In₀.₅₆₂₅Al₀.₃₁₂₅Ga₀.₁₂₅P–In₀.₅₆₂₅Al₀.₄₃₇₅As heterointerface, strained to In₀.₀₁₂₅Al₀.₉₈₇₅As (001)
functional: ML-HSE06 + SOC
remark: this method failed a lab check
valence band step from In₀.₅₆₂₅Al₀.₄₃₇₅As to In₀.₅₆₂₅Al₀.₃₁₂₅Ga₀.₁₂₅P: -0.6 eV

AlAs/Al0.625Ga0.375As on AlAs(001)
functional: ML-HSE06 + SOC
remark: this method failed a lab check
valence band step from Al₀.₆₂₅Ga₀.₃₇₅As to AlAs: -0.2 eV

GaP/In0.1875Ga0.8125As on GaAs(001)
functional: ML-HSE06 + SOC
remark: this method failed a lab check
valence band step from In₀.₁₈₇₅Ga₀.₈₁₂₅As to GaP: -0.4 eV

InP₀.₅₆₂₅Sb₀.₄₃₇₅–In₀.₂₅Ga₀.₇₅As heterointerface, strained to InP (001)
functional: ML-HSE06 + SOC
remark: this method failed a lab check
valence band step from In₀.₂₅Ga₀.₇₅As to InP₀.₅₆₂₅Sb₀.₄₃₇₅: 0.4 eV